Surrogate-model predictions

estimated r2SCAN+rVV10 run on cubic LaSb (100) on fcc Pb (100) finished: work of separation = 0.8 J m⁻²
estimated r2SCAN+rVV10 run on hexagonal Hf₃Al₃C₅ (0001) on hexagonal Hf₅Al₃N (101̄0) finished: work of separation = 2.9 J m⁻²
estimated r2SCAN+rVV10 run on tetragonal CuAu (110) on cubic LaPd₃ (111) finished: work of separation = 2.7 J m⁻²
estimated r2SCAN+rVV10 run on I41/amd YSi2(001) on P-3m1 CaMg2Bi2(0001) (remark: this method failed a lab check: work of separation) finished: work of separation = 1 J m⁻²
estimated r2SCAN+rVV10 run on P6/mmm YCu5(0001) on R-3c Zr3O(0001) finished: work of separation = 3.6 J m⁻²
estimated r2SCAN+rVV10 run on Pm-3m ZrIr3(100) on I-42m Cu2CdGeTe4(001) (remark: this method failed a lab check: work of separation) finished: work of separation = 2.8 J m⁻²
estimated r2SCAN+rVV10 run on P63/mmc Nb2GaC(10-10) on P63mc ZnO(10-10) (remark: this method failed a lab check: work of separation) finished: work of separation = 1.4 J m⁻²
estimated r2SCAN+rVV10 run on cubic LaMg₂ (110) on β-Ta₂N (101̄0) finished: work of separation = 2.9 J m⁻²
estimated r2SCAN+rVV10 run on orthorhombic Ti₃B₄ (001) on cubic ZnGa₂O₄ (111) (remark: this method failed a lab check: work of separation) finished: work of separation = 3.1 J m⁻²
estimated r2SCAN+rVV10 run on fcc Au (110) on hexagonal BaAgSb (101̄0) (remark: this method failed a lab check: work of separation) finished: work of separation = 1.6 J m⁻²
estimated r2SCAN+rVV10 run on Cmc21 Cs2Se3(110) on R-3m RbYS2(0001) finished: work of separation = 0.4 J m⁻²
estimated r2SCAN+rVV10 run on Pb(001) on ZrO2(001) (baddeleyite structure) (remark: this method failed a lab check: a work of adhesion's change between two substrates) finished: work of separation = 0.5 J m⁻²
estimated r2SCAN+rVV10 run on bcc Li (100) on FeB-type ZrGe (010) finished: work of separation = 1.8 J m⁻²
estimated r2SCAN+rVV10 run on cubic SrMg (100) on tetragonal BaMoO₄ (001) (remark: this method failed a lab check: work of separation) finished: work of separation = 0.9 J m⁻²
estimated r2SCAN+rVV10 run on orthorhombic SrH₂ (100) on monoclinic SrGeO₃ (111̄) finished: work of separation = 0.8 J m⁻²
estimated r2SCAN+rVV10 run on I41/a CaMoO4(112) on Fm-3m CaF2(111) finished: work of separation = 0.8 J m⁻²